Calculated results with some random noise added

When the N–F complex (N_O–F_i) in baddeleyite-type hafnium dioxide is calculated with approximate HSE06 (remark: N_O–F_i(+3) can rearrange into a lower defect; the host may rearrange around N_O–F_i(+3); N_O–F_i(+2) can rearrange into a lower defect; the host may rearrange around N_O–F_i(+2); N_O–F_i can rearrange into a lower defect), the (+3/+2) thermodynamic transition level above the valence band edge is 1.06 eV.
When the Ge–Zn complex (GeAl–ZnAl) in alpha-aluminium oxide is calculated with approximate HSE06 (remark: some electrons of Ge_Al–Zn_Al(-4) may be the host's own; Ge_Al–Zn_Al(-4) may not be converged), the (−2/−4) thermodynamic transition level above the valence band edge is 8.78 eV.